These calculated values have been blurred a little, so none is exact

C-type Y2O3, Hf on Y's site next to N on O's site
functional: approximate HSE06
thermodynamic charge transition level (0/-1) from the valence band: 5.4 eV

diamond (C), carbon interstitial
functional: approximate HSE06
transition level above valence band (+1/0): 0.71 eV

wurtzite GaN, S on the N sublattice with the Zn-on-Ga substitution as its nearest neighbour
functional: approximate HSE06
neutral-state association energy: 3.64 eV

monoclinic ZrO2 (P21/c), Sr substituting for Zr adjacent to an extra F atom between lattice sites
functional: approximate HSE06
remark: Sr_Zr–F_i(0) can rearrange into a lower defect; the host may rearrange around Sr_Zr–F_i(0); Sr_Zr–F_i(-1) can rearrange into a lower defect; the host may rearrange around Sr_Zr–F_i(-1); Sr_Zr–F_i can rearrange into a lower defect
transition level above valence band (0/-1): 0.75 eV

GaP (F-43m), Ca atom at an interstitial site carrying total charge +2, zinc-blende
functional: approximate r2SCAN
energy barrier for diffusion (excluding formation) (in all three dimensions): 1.68 eV

zinc-blende InP (F-43m), In vacancy
functional: approximate HSE06
remark: v_In can rearrange into a lower defect
ε(-1/-2) above the valence band maximum: 0.51 eV

ZrSiO4 (I41/amd), empty Zr lattice site as a nearest neighbour of P substituting for Si
functional: approximate HSE06
remark: the host may rearrange around P_Si–v_Zr(+2); a lower state of P_Si–v_Zr(+2) may be missing; P_Si–v_Zr can rearrange into a lower defect; the host may rearrange around v_Zr(+1); a lower state of v_Zr(+1) may be missing
binding energy associated with P_Si(+1) + v_Zr(+1) → P_Si–v_Zr(+2): 0.22 eV

MgO, N_O–V_O complex with charge -1, rock-salt
functional: approximate r2SCAN
activation energy for migration (in all three dimensions): 4.65 eV

wurtzite AlN (P63mc), Zr in place of one Al atom beside O at a N site
functional: approximate HSE06
+1/0 level, VBM-referenced: 4.03 eV

zinc-blende BAs, La_B with a neighbouring V_B with charge -3
functional: approximate r2SCAN
migration energy (in all three dimensions): 3.47 eV

zinc-blende ZnTe, Ni_Zn-V_Zn pair in the -2 charge state, unpaired electrons: 2
functional: approximate r2SCAN
long-range migration barrier (in all three dimensions): 1.5 eV

InGaZnO4 (P2/m), F on O's site next to Li on Zn's site, an ordered alloy
functional: approximate HSE06
stabilization energy of the pair in F_O(+1) + Li_Zn(+1) → F_O–Li_Zn(+2): -0.62 eV

monoclinic HfO2 (P21/c), nearest-neighbor pair of Si substituting for Hf and Nb substituting for Hf
functional: approximate HSE06
transition level above valence band (-2/-3): 5.54 eV

Si2N2O (Cmc21), F_O substitutional defect and O on the N sublattice side by side
functional: approximate HSE06
stabilization energy of the pair in F_O(+1) + O_N(+1) → F_O–O_N(+2): -0.87 eV

4H-SiC, nearest-neighbor pair of an oxygen atom occupying a carbon site and substitutional carbon on the silicon sublattice
functional: approximate HSE06
association energy for C_Si(0) + O_C(0) → C_Si–O_C(0): 2.19 eV

β-Ga2O3, Be_Ga substitution next to zinc at a gallium site
functional: approximate HSE06
transition level above valence band (0/-1): 1.25 eV

cuprite Cu2O, nearest-neighbor pair of a vacancy on the O site and a V_Cu vacancy
functional: approximate HSE06
remark: the host may rearrange around v_Cu(0)
fixed-charge binding energy (q = 0): -0.23 eV

bulk hexagonal BN, first-neighbour pair formed by substitutional C on the B site and a vacancy left by a missing B atom
functional: approximate HSE06
transition level above valence band (0/-1): 2.58 eV

sapphire (Al2O3), Ge on the Al site beside Ca replacing an Al atom
functional: approximate HSE06
binding energy associated with Ca_Al(-1) + Ge_Al(+1) → Ca_Al–Ge_Al(0): 0.48 eV

2H-MoS2 (P63/mmc), complex of Ti replacing a Mo atom and the S vacancy
functional: approximate HSE06
energy gain upon Ti_Mo(0) + v_S(0) → Ti_Mo–v_S(0): 0.78 eV

cubic Sc2O3 (Ia-3), Al on Sc's site next to N on O's site
functional: approximate HSE06
remark: the host may rearrange around Al_Sc–N_O(+3)
ε(+3/+2) − E_V: 1.02 eV

HfZrO4 (Pc), Si substituting for Hf next to a vacancy on the Zr site, an ordered alloy
functional: approximate HSE06
remark: Si_Hf–v_Zr(0) can rearrange into a lower defect; the host may rearrange around Si_Hf–v_Zr(0); Si_Hf–v_Zr can rearrange into a lower defect; v_Zr(0) can rearrange into a lower defect; the host may rearrange around v_Zr(0); v_Zr can rearrange into a lower defect
binding energy (positive if they attract) (Si_Hf(0) + v_Zr(0) → Si_Hf–v_Zr(0)): 1.27 eV

diamond cubic Si (Fd-3m), extra C atom between lattice sites adjacent to Ga occupying one Si site
functional: approximate HSE06
energy gain upon Ga_Si(-1) + C_i(+1) → Ga_Si–C_i(0): 0.88 eV

germanium, interstitial H next to interstitial O
functional: approximate HSE06
remark: at or just beyond a band edge in HSE06
E(+1/-1) − E_VBM: 0.48 eV

HfSiO4 (I41/amd), Ti on Hf's site next to Y on Hf's site
functional: approximate HSE06
E_B (neutral): 0.21 eV

fcc Au, O atom at an interstitial site
functional: approximate r2SCAN
energy barrier for diffusion (excluding formation) (in all three dimensions): 0.75 eV

zinc-blende AlAs, complex of Si substituting for Al and a vacancy on the As site
functional: approximate HSE06
remark: Si_Al–v_As can rearrange into a lower defect
0/-1 charge-state transition energy above the VBM: 1.71 eV

zinc-blende GaAs (F-43m), B on Ga's site next to interstitial H
functional: approximate HSE06
binding energy associated with B_Ga(0) + H_i(-1) → B_Ga–H_i(-1): 0.73 eV

alpha-quartz SiO2 (P3221), potassium atom at an interstitial site beside aluminum on the silicon site
functional: approximate HSE06
association energy for Al_Si(0) + K_i(+1) → Al_Si–K_i(+1): 0.56 eV

zinc-blende ZnSe (F-43m), vacancy left by a missing Zn atom with a vacant Zn site as its nearest neighbour
functional: approximate HSE06
remark: v_Zn–v_Zn can rearrange into a lower defect
energy released by the reaction v_Zn(-2) + v_Zn(-1) → v_Zn–v_Zn(-3): -0.39 eV

tetragonal SrTiO3, Sr monovacancy in the first coordination shell of the H interstitial
functional: approximate HSE06
remark: sensitive to the host's soft mode; the perfect host can distort, which the reference lacks; the host may rearrange around v_Sr–H_i(+1); the host may rearrange around v_Sr(0)
binding energy (positive if they attract) (Fermi level at the host's own trapped hole's level): 1.06 eV

β-Si3N4, S in interstitial configuration, q = 0
functional: approximate HSE06
kinetic barrier to long-range diffusion (along [0 0 1]): 0.66 eV